Machine-learning estimates, not calculations

Compound	Symmetry	Case	Method	Result
SnO2	P42/mnm	W migration by the interstitial mechanism, rutile, charge +5	ML-r2SCAN	migration barrier 1.42 eV
InP	F-43m	migration of interstitial nickel, zinc-blende, charge 0	ML-r2SCAN	migration barrier 0.69 eV
TiO2	I41/amd	P_i^+3, anatase	surrogate r2SCAN	kinetic barrier to long-range diffusion 1.67 eV
wurtzite AlN	-	-2 state of the Hf_Al-V_Al pair	ML-estimated HSE06	energy barrier for diffusion (excluding formation) 2.68 eV